Estimated by a model fitted to DFT

Task: estimate the estimated DFT-HSE06 result for the tungsten-lutetium pair (W_Hf–Lu_Hf) in ferroelectric orthorhombic hafnium oxide (remark: shallow levels aren't counted).
Answer: transition level below conduction band (-4/-5) 0.56 eV

Task: estimate the estimated DFT-HSE06 result for the tin-germanium pair (Sn_Al–Ge_Al) in wurtzite aluminum nitride (P6_3mc) (remark: shallow levels aren't counted).
Answer: transition level below conduction band (+2/0) 1.69 eV

Task: estimate the surrogate DFT-HSE06 result for Sr on La's site next to Zn on La's site in hexagonal La2O3 (P-3m1) (remark: shallow levels aren't counted).
Answer: transition level below conduction band (-1/-2) 4.26 eV

Task: estimate the surrogate DFT-HSE06 result for the oxygen-tin pair (O_i–Sn_Ga) in hexagonal gallium nitride (remark: shallow levels aren't counted).
Answer: transition level below conduction band (+1/-1) 1.14 eV

Q: What does estimated DFT-HSE06 give for the sodium-gallium pair (Na_Al–Ga_Al) in theta-alumina (remark: shallow levels aren't counted)?
A: The transition level below conduction band (-1/-2) is 4.98 eV.

Q: What does ML-estimated DFT-HSE06 give for the oxygen-fluorine pair (O_i–F_i) in baddeleyite (zirconia) (remark: shallow levels aren't counted)?
A: The transition level below conduction band (-1/-3) is 2.61 eV.